Machine-learning estimates, not calculations

formula  functional  remark  interfacial work of separation [J m-2]
film of CoSi2(110) on Sb(0001)  ML-estimated r2SCAN+rVV10  -  1.21
film of In4Se3(010) on ScF3(100)  ML-estimated r2SCAN+rVV10  -  0.27
film of SrCl2(111) on ZnTe(110)  ML-estimated r2SCAN+rVV10  -  0.26
film of Ru(10-10) on Ti2AlC(0001)  ML-estimated r2SCAN+rVV10  -  5.9
film of ZrRu(110) on V2GaC(0001)  ML-estimated r2SCAN+rVV10  -  4.54
P63/mmc Ti3Al(0001) on R-3c Al6Ge5(10-11)  ML-estimated r2SCAN+rVV10  this method failed a lab check: work of separation  3.01
film of Ti(0001) on Ag3AsS3(11-20)  ML-estimated r2SCAN+rVV10  this method failed a lab check: work of separation  3.12
R-3c LaCuO3(01-12) on Pm-3m FeNi3(100)  ML-estimated r2SCAN+rVV10  -  4.46